| Crystal | Space group | Theory | Static dielectric constant |
|---|---|---|---|
| Bi2ZnIrO6 | P21/c | ML-PBEsol+U | 47.7 |
| trigonal TaTl2SbAs2O10 | P3121, trigonal | ML-r2SCAN+U and HSE06 | 24.7 |
| monoclinic NaAsSe2 | Cc, monoclinic | ML-r2SCAN and r2SCAN+rVV10 | 10.0 |
| rhombohedral H7TaO6 | R3, rhombohedral | ML-r2SCANh | 8.6 |
| BaCl2 | R-3m | ML-r2SCAN and r2SCAN+rVV10 | 6.9 |
| monoclinic Sr2ScUS6 | P21/c, monoclinic | ML-r²SCAN | 18.6 |
| LaYCr2N6 | P21/m | ML-r²SCAN | 24.7 |
| orthorhombic TiSnO4 | Cmmm, orthorhombic | ML-r²SCAN | 46.6 |
| rhombohedral GeCa3RuO6 | R-3c, rhombohedral | ML-r2SCAN and HSE06 | 14.0 |
| CaZnTi2O6 | C2/c | ML-r²SCAN | 12.8 |
| orthorhombic BeAlSiO3N | Pca21, orthorhombic | ML-r²SCAN | 6.26 |
| tetragonal SnHgSr2S4 | I-42m, tetragonal | ML-r²SCAN | 21.4 |